Approximate values: calculated results with some random noise added.

With the approximate HSE06 + spin-orbit coupling functional, the shift in the Schottky barrier for electrons for Se in a void on the film side of the a-Ti0.50Si0.50/Si interface (sample 1, site 2, coordinated by 2 Ti and 6 Si) works out to 0.0 eV.
With the approximate HSE06 (VASP, unrelaxed) functional, the shift in the Schottky barrier for electrons for P for Si in the film (site 19, with 7 Ti, 1 Ge and 1 Si as neighbours) at a contact of amorphous Ti0.50(Si,Ge)0.50 on Si0.5Ge0.5, wide sample 3 works out to 0.01 eV.
Estimated shift in the Schottky barrier for electrons for S substituting for Ge in the amorphous layer at the Ti0.50(Si,Ge)0.50/Si0.5Ge0.5 interface (site 1, coordinated by 1 Ti, 3 Ge and 1 Si, sample 1) (approximate r2SCAN (VASP, relaxed)): about 0.2 eV.
With approximate HSE06 (VASP, unrelaxed), the shift in the Schottky barrier for electrons for antimony replacing silicon at site 2 (surrounded by 2 Ti and 2 Si) in atomic plane 1 of sample 10 of an amorphous Ti0.50Si0.50 contact on silicon is -0.36 eV.
With approximate HSE06 + spin-orbit coupling, the shift in the Schottky barrier for electrons for the Sn-doped a-Mo0.33Si0.67/Si contact (sample 2, dopant on Si site 3 in plane 3, with 4 Si neighbors) is about 0.1 eV.
For As in a void of the film (site 3, with 3 Ti, 2 Ge and 2 Si as neighbours) at a contact of amorphous Ti0.50(Si,Ge)0.50 on Si0.5Ge0.5, sample 17, approximate r2SCAN (VASP, relaxed) gives the shift in the Schottky barrier for electrons as about 0.07 eV.
Result for arsenic incorporated on the silicon site surrounded by 3 Ti, 2 Ge and 1 Si (plane 1, site 1) in sample 3 of Si0.5Ge0.5 contacted with amorphous Ti0.62(Si,Ge)0.38, approximate HSE06 + spin-orbit coupling level, shift in the Schottky barrier for electrons: -0.1 eV.
Next is the As-doped a-Ti0.50Si0.50/Si contact (sample 11, dopant on Si site 1 in plane 5, with 4 Si neighbors), where approximate HSE06 (VASP, unrelaxed, k points: 2) puts the shift in the Schottky barrier for electrons at about -0.65 eV.
